Machine-learning estimates for materials that may not exist (not simulated directly):

[ML-r²SCAN+rVV10] amorphous (Ta2O5)0.282(ZrO2)0.397(SrO)0.321 (remark: a learned potential made the glass): energy of formation from the elements = -3.34 eV per atom
[ML-r²SCAN+rVV10] amorphous Ge33Ga23Zr29Ti15 (remark: a learned potential made the glass): energy of formation from the elements = -0.47 eV per atom
[ML-r²SCAN] amorphous In45Al39Hf7Si9 (remark: a learned potential made the glass): energy of formation from the elements = 0.04 eV per atom
[ML-r²SCAN+rVV10] amorphous Si57C43 (ρ = 2.293 g/cm³) (remark: a learned potential made the glass): energy of formation from the elements = 0.35 eV per atom
[ML-r²SCAN+rVV10] amorphous Si0.85Zr0.15O0.96N0.69 (remark: a learned potential made the glass): energy of formation from the elements = -2.16 eV per atom
[ML-r²SCAN+rVV10] amorphous Si40S60 (remark: a learned potential made the glass): energy of formation from the elements = -0.52 eV per atom
[ML-r²SCAN+rVV10] amorphous (BaO)0.52(ZrO2)0.48 (remark: a learned potential made the glass): energy of formation from the elements = -3.43 eV per atom
[ML-r²SCAN+rVV10] amorphous Cu76W24 oxide (remark: a learned potential made the glass): energy of formation from the elements = -1.57 eV per atom
[ML-r²SCAN+rVV10] amorphous La0.97Hf0.03O1.4N0.07 (remark: a learned potential made the glass): energy of formation from the elements = -3.53 eV per atom
[ML-r²SCAN+rVV10] amorphous Hf57Ti26Sc17 oxide (remark: a learned potential made the glass): energy of formation from the elements = -3.64 eV per atom
[ML-r²SCAN+rVV10] amorphous (In2O3)0.384(ZnO)0.551(P2O5)0.065 (remark: a learned potential made the glass): energy of formation from the elements = -1.82 eV per atom
[ML-r²SCAN] amorphous Co91Nb9 (remark: a learned potential made the glass): energy of formation from the elements = 0.10 eV per atom
[ML-r²SCAN+rVV10] amorphous Ga36Mg18Se46 (at.%) (remark: a learned potential made the glass): energy of formation from the elements = -0.78 eV per atom
[ML-r²SCAN+rVV10] amorphous C59Si29N12 (ρ = 2.460 g/cm³) (remark: a learned potential made the glass): energy of formation from the elements = 0.23 eV per atom
[ML-r²SCAN+rVV10] amorphous (La2O3)0.333(HfO2)0.413(WO3)0.253 (remark: a learned potential made the glass): energy of formation from the elements = -3.44 eV per atom
[ML-r²SCAN+rVV10] amorphous (In2O3)0.538(ZrO2)0.246(WO3)0.215 (remark: a learned potential made the glass): energy of formation from the elements = -2.19 eV per atom
[ML-r²SCAN+rVV10] amorphous Si58La29Sr9P4 oxide (remark: a learned potential made the glass): energy of formation from the elements = -3.26 eV per atom
[ML-r²SCAN+rVV10] amorphous Ge21As51Se28 (at.%) (remark: a learned potential made the glass): energy of formation from the elements = 0.00 eV per atom
[ML-r²SCAN] Co95B5 glass (at.%) (remark: a learned potential made the glass): energy of formation from the elements = 0.10 eV per atom
[ML-r²SCAN+rVV10] amorphous B3C97 (at.%, ρ = 2.987 g/cm³) (remark: a learned potential made the glass): energy of formation from the elements = 0.57 eV per atom
[ML-r²SCAN+rVV10] amorphous (SiO2)0.642(WO3)0.289(Nb2O5)0.07 (remark: a learned potential made the glass): energy of formation from the elements = -2.66 eV per atom
[ML-r²SCAN+rVV10] amorphous Ti22Sb15Se63 (remark: a learned potential made the glass): energy of formation from the elements = -0.73 eV per atom
[ML-r²SCAN] Fe46Nb14Zr10C30 glass (at.%) (remark: a learned potential made the glass): energy of formation from the elements = 0.01 eV per atom
[ML-r²SCAN] amorphous W54Si46 (at.%) (remark: a learned potential made the glass): energy of formation from the elements = 0.10 eV per atom
[ML-r²SCAN+rVV10] amorphous (SiO2)0.55(B2O3)0.25(ZrO2)0.2 (remark: a learned potential made the glass): energy of formation from the elements = -2.90 eV per atom
[ML-r²SCAN+rVV10] amorphous Ta40S30Sn20Se10 (remark: a learned potential made the glass): energy of formation from the elements = -0.49 eV per atom
[ML-r²SCAN+rVV10] amorphous (SiO2)0.35(ZnO)0.33(HfO2)0.23(SnO2)0.09 (remark: a learned potential made the glass): energy of formation from the elements = -2.67 eV per atom
[ML-r²SCAN+rVV10] amorphous Sn30Ge45As18Se7 (at.%) (remark: a learned potential made the glass): energy of formation from the elements = 0.07 eV per atom
[ML-r²SCAN+rVV10] amorphous Ta66N28La6 oxide (remark: a learned potential made the glass): energy of formation from the elements = -2.77 eV per atom
[ML-r²SCAN+rVV10] amorphous Si0.54Ca0.46O1.14N0.27 (remark: a learned potential made the glass): energy of formation from the elements = -2.83 eV per atom
[ML-r²SCAN+rVV10] amorphous Ge7Sb60Te33 (at.%) (remark: a learned potential made the glass): energy of formation from the elements = 0.08 eV per atom
[ML-r²SCAN+rVV10] amorphous Ti76Ba24 oxide (remark: a learned potential made the glass): energy of formation from the elements = -3.38 eV per atom